Li4Zr3O8 (P2/c), temperature: 300; ML-r²SCAN; isotopically pure average lattice thermal conductivity at 300 K (r2SCAN, BTE): 2.51 W/(m K)
Pd (P63/mmc), Sb at infinite dilution; ML-r²SCAN; heat of solution with respect to the pure elemental solute: -1.60 eV
P-3m1 SrZn2As2(10-11) on Fm-3m PbTe(100); ML-r2SCAN+rVV10 with HSE06 band edges; valence band offset Ev(film) − Ev(substrate): 0.66 eV
fcc Au(110) on a rock-salt LiF(100) substrate; ML-r2SCAN+rVV10 with HSE06 band edges (remark: this method failed a lab check); Schottky barrier Φn: 5.58 eV
NbIr3/diamond(111) Schottky contact; ML-r2SCAN with HSE06 band edges (remark: this method failed a lab check); Schottky barrier Φn: 4.32 eV
Hf3NbRu4 (R-3m); ML-HSE; predicted band-gap energy: 0.00 eV
KAgCl4 (Cmc21); ML-HSE; predicted band-gap energy: 2.05 eV
monolayer α-In2Se3 (tetrahedral In down) on Co(10-10); ML-r2SCAN+rVV10 with HSE06 band edges (remark: this method failed a lab check); Schottky barrier Φn: 0.20 eV
La/AlGaAs2(001) Schottky contact; ML-r²SCAN; interfacial energy per unit area (γ_int): -3.35 J m-2
C8H20AlN3 (P-1), N-site S; ML-HSE (remark: further charges may be stable); charge-state transition level (0/-1) referenced to the VBM: 4.26 eV
monolayer SnO in contact with As(01-12); ML-r2SCAN+rVV10; unrelaxed separation energy per unit area: 0.28 J m-2
Pb15NiS48 (P1); ML-r2SCAN+rVV10; effective mass of a hole (m*h): 2.38 m0
crystalline TaZrC2 on amorphous SiO2; ML-r²SCAN (remark: a learned potential made the glass; this method failed a lab check); effective workfunction Φ_eff: 3.81 eV
RbCo7O16 (P-4); ML-r²SCAN; B0: 51.3 GPa
C8H12CdCl2N6O6 (P-1); ML-r²SCAN; r2SCAN-calculated ε_inf: 2.80
CrV3N4 (P-6m2), (0001)-oriented surface; ML-GGA-PBEsol; electron work function: 5.76 eV
amorphous Ge0.46Ga0.45In0.09O1.73; ML-r2SCAN+rVV10 (remark: a learned potential made the glass); Young modulus: 85 GPa
amorphous Ga0.42Zr0.3Y0.28O1.65; ML-r²SCAN (remark: a learned potential made the glass); static dielectric constant: 17.1
Na2FeMnO4 (P2/m); ML-r2SCAN+U; predicted band-gap energy: 0.90 eV
TiO2-terminated BaTiO3(001) covered by Na(110); ML-r2SCAN+rVV10 with HSE06 band edges; Schottky barrier Φn: -0.29 eV
Cs3GeTe3 (C2/c), (010)-oriented surface; ML-r²SCAN; surface energy γ: 0.18 J m-2
MgCo3Te4 (P63mc); ML-r²SCAN; r2SCAN-calculated ε_inf: 9.0
CsSr2InS4 (Pmna), Sr_i migration, ion charge: 2, path: the easiest; ML-r2SCAN+rVV10 on a learned potential's paths; Em: 0.82 eV
Ag3SbTe4 (I-42m), migration of the Ag vacancy, ion charge: 1, path: the easiest; ML-HSE06 on a learned potential's paths; Em: 0.51 eV
Ag2MgGeS4 (Pmn21); ML-HSE; predicted band-gap energy: 2.25 eV
cubic BAs(110)/rhombohedral NaErS2(0001) interface; ML-r2SCAN+rVV10 (remark: this method failed a lab check); work of interfacial separation: 0.28 J m-2
PtGe2/GaN(0001) Schottky contact; ML-r²SCAN; interfacial energy per unit area (γ_int): 1.37 J m-2
Sb2SeS2 (P-31m); ML-r2SCAN+rVV10 (remark: without LO-TO splitting); highest Γ-point phonon frequency: 272 cm^-1
LaHoMg6Mn6Cr6Ge6 (P31m); ML-r²SCAN; B0: 69 GPa
amorphous Si0.37Al0.31La0.2Zn0.12O1.63; ML-r2SCAN with HSE06's shift (remark: a learned potential made the glass; this method failed a lab check); predicted Tauc gap: 6.13 eV
Co2Si2O7 (P-1), (100)-oriented surface; ML-r²SCAN; ionization potential: 7.37 eV
monolayer phosphorene in contact with Ru(11-20); ML-r2SCAN+rVV10; unrelaxed separation energy per unit area: 6.09 J m-2